RbF (100) [Fm-3m]/BN (110) [F-43m] was studied in ML-r2SCAN+rVV10 (remark: this method failed a lab check), where its work of separation equals 0.49 J/m². Within ML-r2SCAN+rVV10, Fm-3m Au(111) on I4/mcm Hf2Ge(112) (remark: this method failed a lab check) is found to have a work of separation of 3.41 J/m². Ccce AuSn4(001) on I41/amd Mo2N(001) was studied in ML-r2SCAN+rVV10 (remark: this method failed a lab check), where its work of separation equals 2.07 J/m². Fm-3m Ag(111) on P63mc BeO(11-20) was studied in ML-r2SCAN+rVV10 (remark: this method failed a lab check), where its work of separation equals 0.53 J/m². Within ML-r2SCAN+rVV10, ZnO (10-10) [P63mc]/GdSb (100) [Fm-3m] (remark: this method failed a lab check) is found to have a work of separation of 1.32 J/m². IrGe (011) [Pnma]/PbTiO3 (100) [Pm-3m] was studied in ML-r2SCAN+rVV10 (remark: this method failed a lab check), where its work of separation equals 1.22 J/m². Fm-3m LaTe(100) on R-3c LaAlO3(10-14) was studied in ML-r2SCAN+rVV10 (remark: this method failed a lab check), where its work of separation equals 0.95 J/m². Within ML-r2SCAN+rVV10, Ge (100) [Fd-3m]/TaC (100) [Fm-3m], lattice match 2 (remark: this method failed a lab check) is found to have a work of separation of 1.50 J/m².